Surrogate-model predictions

compound  functional  remark  work of separation (WoS) [J/m²]
LiTl(110) [Pm-3m]/Sr2GeSe4(010) [Ama2] junction  surrogate r²SCAN+rVV10  this method failed a lab check: work of separation  0.72
Zr3Al3C5(0001) [P6_3/mmc]/SrAgP(10-12) [P6_3/mmc] junction  surrogate r²SCAN+rVV10  this method failed a lab check: work of separation  1.59
YSe(100) [Fm-3m]/Fe4N(110) [Pm-3m] junction  surrogate r²SCAN+rVV10  -  1.8
Cu2SiSe3(010) [Cc]/AlGaAs2(112) [P-4m2] [zincblende (110)] junction  surrogate r²SCAN+rVV10  -  1.52